ML estimates for possibly hypothetical materials (not simulated directly):

[ML-r2SCAN+rVV10 with HSE06 band edges] Pb(001) on NaTaO3(001) (orthorhombic perovskite structure): Ec − EF at the interface = 0.1 eV
[ML-r2SCAN+rVV10 with HSE06 band edges] La-terminated La2SiO5 (010)–Fe (110) interface: Ec − EF at the interface = 2.2 eV
[ML-r2SCAN] Pd5PtIn6 [F-43m]: rigidity modulus = 29 GPa
[an ML model of a dielectric-dependent hybrid+SOC] CaZrO3/KNbO3 on BiAlO3(001) (remark: this method failed a lab check): VBO (CaZrO3 − KNbO3) = -0.2 eV
[ML-r2SCAN] WFeAu glass (atomic ratio W:Fe:Au = 49:40:11) (remark: a learned potential made the glass; the modulus is about 15% above a fully relaxed glass's): elastic modulus = 163 GPa
[ML-HSE06] Rb4MnBr6 [R-3c]: electronic part of the relative permittivity (εel) = 2.8
[ML-r2SCAN+rVV10] cubic Cs2TeCl6 (100)/tetragonal BaTiO3 (100) junction (remark: this method failed a lab check): work of separation (WoS) = 0.4 J/m2
[ML-r2SCAN+U on a learned potential's paths] SrMn2O(PO4)2 [C2], strontium vacancy (Vac_Sr) diffusion, ion charge: 2, path: the easiest: migration barrier = 2.5 eV